Compound & Theory & Remark & Result \\
\hline
non-crystalline Ge₅₂S₂₆Si₂₂ & ML-hybrid DFT (HSE06) & a learned potential made the glass & predicted band gap (tail states excluded) 1.75 eV \\
non-crystalline SiO₂-Sc₂O₃-Ta₂O₅ (21.3 mol% Sc₂O₃ and 20.6 mol% Ta₂O₅, balance SiO₂) & ML-hybrid DFT (HSE06) & a learned potential made the glass & predicted bandgap energy with band tails included 5.16 eV \\
non-crystalline Se₈₁S₁₉ & ML-r2SCAN+D3 & a learned potential made the glass & predicted band gap (tail states excluded) 1.74 eV \\
non-crystalline SiO₂-Al₂O₃-Y₂O₃ (18.2 mol% Al₂O₃ and 16.9 mol% Y₂O₃, balance SiO₂) & ML-hybrid DFT (HSE06) & a learned potential made the glass & predicted bandgap energy with band tails included 5.73 eV \\
non-crystalline S₅₇Ge₃₄Si₉ & ML-r2SCAN+D3 & a learned potential made the glass & predicted band gap (tail states excluded) 2.10 eV \\
amorphous Sc43Y20Ta21Si16 oxide & ML-DFT (r2SCAN) & a learned potential made the glass & predicted bandgap energy with band tails included 4.05 eV \\
non-crystalline Y₂O₃/Al₂O₃-doped SiO₂ (12.9 mol% Y₂O₃ and 4.1 mol% Al₂O₃) & ML-DFT (r2SCAN) & a learned potential made the glass & predicted bandgap energy with band tails included 4.76 eV \\
non-crystalline Te₄₃Sb₃₂Si₁₈Ga₇ & ML-r2SCAN+D3 & a learned potential made the glass & predicted band gap (tail states excluded) 1.08 eV \\